Compound; Symmetry; Case; Functional; Remark; Result
hexagonal DyLi3NaNd3Si4; P63mc; -; ML-DFT (r2SCAN); -; E_f -0.6 eV per atom
cubic As4Ba4Ge; P-43n; -; ML-r²SCAN+rVV10; -; hole effective mass mh* 1.3 m0
rhombohedral O8Rb2SnW2; R-3m; (10-14) facet, from the bulk band edges; ML-DFT (r2SCAN); -; E_vac − E_VBM 5.8 eV
trigonal AsBe2Cs2O6Sb; P3; -; ML-DFT (r2SCAN); -; average LTC at 300 K excluding isotope scattering, from r2SCAN Boltzmann transport calculations 1.9 W m⁻¹ K⁻¹
tetragonal Al2Cd4Li5S12V; P-4; -; ML-DFT (r2SCAN); -; G 16 GPa
triclinic C12H14N4O5; P-1; neutral C vacancy, C-rich; ML-DFT (r2SCAN); -; defect formation energy 0.2 eV
a-Al25.2La6.7Y4.3Si3.1O60.6; -; -; ML-DFT (r2SCAN); a learned potential made the glass; E_form -3.3 eV per atom
triclinic BeCu2Se4Si2SnTe3; P1; Sn antisite on the Cu site; ML-hybrid DFT (HSE06); further charges may be stable; ε(+1/0) − Ev 1.3 eV
PdSi; Pnma; (001) surface; ML-DFT (r2SCAN); -; vacuum work function 4.6 eV
P-4m2 InGaP2 (112) [zincblende (110)] with a P3121 GeO2 (01-11) overlayer; -; -; ML-r²SCAN+rVV10 with HSE06 band edges; -; valence-band offset (GeO2 minus InGaP2) -3.1 eV
Ir2Si on top of N-terminated diamond (100); -; -; ML-DFT (r2SCAN); -; specific interfacial energy 3.5 J m⁻²
amorphous antimony-tellurium-selenium-sulfur (18 at.% Sb, 38 at.% Te, 18 at.% Se and 26 at.% S); -; -; ML-r²SCAN+rVV10; a learned potential made the glass; mass density (ρ) 4.9 g/cm³
Cr3Ag in contact with a-Al2O3; -; -; ML-DFT (r2SCAN); "a learned potential made the glass; this method failed a lab check"; metal gate effective work function 4.0 eV
RuAsP; P212121; P and Ru on each other's sites, charge: 0; ML-DFT (r2SCAN); -; site-exchange energy for two neighboring atoms 4.4 eV
monoclinic Hf2Na2O5; C2/m; -; ML-r²SCAN0; -; static k value 10
cubic MnTa4W4Zn4; Fm-3m; -; ML-DFT (r2SCAN); -; E_f 0.0 eV per atom
monolayer h-BN on Ru(0001); -; -; ML-r²SCAN+rVV10 with HSE06 band edges; this method failed a lab check; Schottky barrier Φn 2.9 eV
trigonal La7O21OsTi4; P3c1; neutral O vacancy, O-rich; ML-DFT (r2SCAN); -; defect formation energy 4.0 eV
largely disordered Re3Zr in contact with a-HfO2; -; -; ML-DFT (r2SCAN); a learned potential made the glass; unrelaxed work of separation 3.8 J m⁻²
monoclinic Tb4Te15Y6; C2/m; (100) facet, from the bulk band edges; ML-DFT (r2SCAN); 4f levels left out; E_vac − E_VBM 5.2 eV
rhombohedral Al2CoIr4Mg; R-3; -; ML-DFT (r2SCAN); -; G 123 GPa
monoclinic C18H14F2N2Hf; C2/c; -; ML-r²SCAN+rVV10; -; hole effective mass mh* 7 m0
cubic Li2SbTl; Fm-3m; neutral Li vacancy, Li-rich; ML-DFT (r2SCAN); -; defect formation energy 1.0 eV
monoclinic Ag2Se3Si; P21/c; (001) facet, from the bulk band edges; ML-hybrid DFT (HSE06); -; E_vac − E_VBM 5.9 eV